Surrogate-model predictions

We ran ML-estimated r2SCAN+rVV10 on hexagonal WN(10-10) with a hexagonal BaAg5(0001) overlayer and found that its work of separation per unit area is 1.45 J/m².